Estimated by a model fitted to DFT

{"compound": "ferroelectric orthorhombic HfO2", "system": "extra, interstitial Cu atom next to a N_i interstitial", "method": "ML-estimated HSE06", "reaction energy gain for Cu_i(+2) + N_i(+2) → Cu_i–N_i(+4) [eV]": -0.38}
{"compound": "ZrO2", "system": "Al(i), q = +1, monoclinic", "method": "ML-predicted r2SCAN", "diffusion barrier [eV]": 2.51}
{"compound": "AlN", "system": "complex of interstitial vanadium and an As atom occupying a N lattice site", "method": "estimated DFT-HSE06", "complex binding energy (positive = bound) for Fermi level at the valence band maximum [eV]": -1.49}
{"compound": "θ-Al2O3", "system": "Br on O's site next to interstitial H", "method": "ML-predicted HSE06", "binding energy for Br_O(+1) + H_i(-1) → Br_O–H_i(0) [eV]": 1.01}
{"compound": "alpha-quartz SiO2", "system": "substitutional Hf on the Si sublattice next to an extra, interstitial Si atom", "method": "ML-HSE06", "remark": "shallow levels aren't counted", "transition level below conduction band (0/-1) [eV]": 1.6}
{"compound": "cubic diamond (C)", "system": "Re on C's site next to interstitial C", "method": "ML-predicted HSE06", "binding energy of the -1 complex [eV]": 6.18}
{"compound": "4H-SiC", "space_group": "P63mc", "system": "Ni atom occupying a C site paired with a Zn atom occupying a C site", "method": "surrogate HSE06", "binding energy evaluated at the conduction band's bottom [eV]": -0.67}
{"compound": "HfZrO4", "space_group": "Pc", "system": "Cr migration by the interstitial mechanism, ordered ferroelectric, charge 0", "method": "ML-predicted HSE06", "kinetic barrier to long-range diffusion [eV]": 1.93}
{"compound": "GaAs", "space_group": "F-43m", "system": "+1 state of Ta_i, zinc-blende", "method": "estimated r2SCAN", "diffusion barrier [eV]": 1.59}
{"compound": "β-Si3N4", "system": "Li on Si's site next to Mg on Si's site", "method": "ML-estimated HSE06", "remark": "shallow levels aren't counted", "transition level above valence band (-3/-4) [eV]": 2.92}
{"compound": "silicon", "system": "single Pt atom replacing Si immediately neighbouring Ge occupying one Si site", "method": "estimated HSE06", "defect-pair binding energy for Ge_Si(0) + Pt_Si(-1) → Ge_Si–Pt_Si(-1) [eV]": 0.01}
{"compound": "cubic BN", "system": "Al_B-As_B pair", "method": "ML-HSE06", "remark": "shallow levels aren't counted", "0/-2 charge-state transition energy above the VBM [eV]": 5.56}
{"compound": "α-GaN", "system": "extra Li atom between lattice sites and Ge on the Ga sublattice side by side", "method": "ML-HSE06", "neutral complex dissociation energy [eV]": -0.47}
{"compound": "CdTe", "space_group": "F-43m", "system": "W in interstitial configuration carrying total charge +1, zinc-blende", "method": "ML-estimated HSE06", "migration enthalpy [eV]": 0.91}
{"compound": "TiO2", "system": "Ca(Ti) diffusing via V(Ti) [-6], anatase", "method": "surrogate r2SCAN", "migration barrier [eV]": 2.16}
{"compound": "cubic Y2O3", "space_group": "Ia-3", "system": "Zr on Y's site next to interstitial Li", "method": "surrogate HSE06", "remark": "shallow levels aren't counted", "0/-1 transition level relative to the CBM (downward) [eV]": 0.04}